Estimates from a network trained on simulations for real and hypothetical materials:

We ran ML-r2SCAN on a-Fe<sub>0.77</sub>Zr<sub>0.12</sub>Si<sub>0.11</sub> (remark: a learned potential made the glass) and found that its density ρ is 7.18 g/cm³.
When trigonal Sr<sub>2</sub>Er<sub>2</sub>Ge<sub>3</sub>Au<sub>5</sub> (space group P31m, trigonal) is calculated with ML-r2SCAN, the intraband plasma frequency is 3.01 eV.
When a native Pd interstitial in orthorhombic Na<sub>2</sub>PdSe<sub>2</sub> (space group Cmc2<sub>1</sub>, orthorhombic) is calculated with ML-r2SCAN with HSE06 band edges (remark: further charges may be stable), the ε(+/0) − E<sub>v</sub> is 0.59 eV.
We ran ML-HSE06 + SOC on the InAlAs (In content 50%)/Al<sub>0.625</sub>Ga<sub>0.375</sub>As<sub>0.3125</sub>Sb<sub>0.6875</sub> heterojunction, (001) orientation, at the in-plane lattice constant of In<sub>0.625</sub>Al<sub>0.375</sub>As (remark: this method failed a lab check) and found that its VBO (In<sub>0.5</sub>Al<sub>0.5</sub>As − Al<sub>0.625</sub>Ga<sub>0.375</sub>As<sub>0.3125</sub>Sb<sub>0.6875</sub>) is -0.56 eV.